Output of a DFT surrogate for possibly hypothetical materials (not first-principles results)

## cubic BaSrAlNbO6 [F-43m, cubic], substitutional Li on the Sr site
ML-HSE06 results
remark: further charges may be stable
acceptor ionization energy (0/-): 0.40 eV

## monoclinic Ag2CdSnTeSe3 [Cm, monoclinic], Se vacancy
ML-r2SCAN+rVV10 with HSE06 band edges results
remark: further charges may be stable
acceptor ionization energy (0/-): 0.64 eV

## hexagonal barium monoaluminate [P6_3, hexagonal], substitutional In on the Al site
ML-r2SCAN with HSE06 band edges results
remark: further charges may be stable
acceptor ionization energy (0/-): 5.32 eV

## monoclinic CaAlC2 [C2/m, monoclinic], substitutional Bi on the C site
ML-r2SCAN with HSE06 band edges results
remark: further charges may be stable
acceptor ionization energy (0/-): 0.94 eV

## AgAlSe2 [I-42d], Br on Se's site
ML-HSE06 results
remark: further charges may be stable
acceptor ionization energy (0/-): 2.35 eV

## La2Cu2O2TeS [P4mm], Mn on Cu's site
ML-r2SCAN with HSE06 band edges results
remark: further charges may be stable
acceptor ionization energy (0/-): 2.03 eV

## GeSi3O8 [P3221], In on Ge's site
ML-r2SCAN with HSE06 band edges results
remark: further charges may be stable
acceptor ionization energy (0/-): 2.42 eV

## orthorhombic SrBiAgSe2S [Cmcm, orthorhombic], substitutional Li on the Sr site
ML-r2SCAN+rVV10 with HSE06 band edges results
remark: further charges may be stable
acceptor ionization energy (0/-): 0.00 eV

## cubic La7Y7Cd2F46 [F-43m, cubic], F vacancy
ML-HSE06 results
remark: further charges may be stable
acceptor ionization energy (0/-): 7.46 eV

## tetragonal BaAg2O2 [I4_1/amd, tetragonal], substitutional K on the Ba site
ML-r2SCAN with HSE06 band edges results
remark: further charges may be stable
acceptor ionization energy (0/-): 0.18 eV

## K4Li4Mo3Se7 [Fm-3m], Se vacancy
ML-r2SCAN with HSE06 band edges results
remark: further charges may be stable
acceptor ionization energy (0/-): 1.71 eV

## orthorhombic dizinc stannate [Cmmm, orthorhombic], substitutional S on the O site
ML-r2SCAN with HSE06 band edges results
remark: further charges may be stable
acceptor ionization energy (0/-): 2.94 eV

## hexagonal KGeAs [P6_3mc, hexagonal], substitutional Nd on the K site
ML-r2SCAN with HSE06 band edges results
remark: further charges may be stable; 4f levels left out
acceptor ionization energy (0/-): 0.99 eV

## rhombohedral RhGaS3 [R-3, rhombohedral], substitutional N on the S site
ML-r2SCAN+rVV10 with HSE06 band edges results
remark: further charges may be stable
acceptor ionization energy (0/-): 0.56 eV

## orthorhombic Na2HgGeS4 [Pmn2_1, orthorhombic], Na-on-Hg antisite defect
ML-r2SCAN with HSE06 band edges results
remark: further charges may be stable
acceptor ionization energy (0/-): 0.69 eV

## monoclinic AgAuO2 [P2_1/c, monoclinic], substitutional N on the O site
ML-r2SCAN with HSE06 band edges results
remark: further charges may be stable
acceptor ionization energy (0/-): 1.36 eV

## Zn2SSe [Cm], interstitial Se
ML-r2SCAN+rVV10 with HSE06 band edges results
remark: further charges may be stable
acceptor ionization energy (0/-): 2.29 eV

## AcAt3 [P63/m], interstitial Ac
ML-r2SCAN+rVV10 with HSE06 band edges results
remark: further charges may be stable
acceptor ionization energy (0/-): 3.36 eV

## monoclinic ErMoO4Cl [C2/m, monoclinic], substitutional Ti on the Mo site
ML-r2SCAN with HSE06 band edges results
remark: further charges may be stable; 4f levels left out
acceptor ionization energy (0/-): 1.26 eV

## ScSbSe3 [R3m], Pd on Sb's site
ML-r2SCAN+rVV10 with HSE06 band edges results
remark: further charges may be stable
acceptor ionization energy (0/-): 0.01 eV

## LaZnAsO [P4/nmm], As on O's site
ML-r2SCAN with HSE06 band edges results
remark: further charges may be stable
acceptor ionization energy (0/-): 1.06 eV

## Na3BPN [P21/c], Se on N's site
ML-r2SCAN+rVV10 with HSE06 band edges results
remark: further charges may be stable
acceptor ionization energy (0/-): 2.14 eV

## rhombohedral CdGa4P4S [R3m, rhombohedral], substitutional Nd on the Ga site
ML-HSE06 results
remark: further charges may be stable; 4f levels left out
acceptor ionization energy (0/-): 2.41 eV

## monoclinic Rb3Ba2UTe6 [C2/m, monoclinic], substitutional Na on the Ba site
ML-HSE06 results
remark: further charges may be stable
acceptor ionization energy (0/-): 0.42 eV